Rough figures, taken from calculations and perturbed at random

- monoclinic HfO2, Sc on Hf's site next to Y on Hf's site: approximate HSE06 thermodynamic charge transition level (0/-2) from the valence band 1.16 eV
- sinoite (Si2N2O), single Al atom replacing Si next to the Al_Si substitutional defect: approximate HSE06 E(+1/0) − E_VBM 0.36 eV
- HfZrO4 (Pc), Ta on Hf's site, an ordered alloy: approximate HSE06 E(+1/0) − E_VBM 4.48 eV
- α-quartz SiO2, K interstitial beside a B_Si substitution: approximate HSE06 location of ε(+1/0) above the valence band edge 1.34 eV
- HfSiO4 (I41/amd), Si in place of one Hf atom next to substitutional Si on the Hf sublattice: approximate HSE06 0/-2 charge-state transition energy above the VBM 3.48 eV
- cubic diamond (C), O on C's site next to O on C's site: approximate HSE06 transition level above valence band (+2/+1) 1.53 eV
- litharge-type SnO, Ga atom occupying a Sn site paired with Y replacing a Sn atom: approximate HSE06 +2/0 level relative to the VBM 0.31 eV
- α-Al2O3, nearest-neighbor pair of nitrogen on the oxygen site and hafnium replacing an aluminum atom: approximate HSE06 (remark: Hf_Al–N_O(+4) may not be converged) +4/+2 thermodynamic level (from VBM) 0.58 eV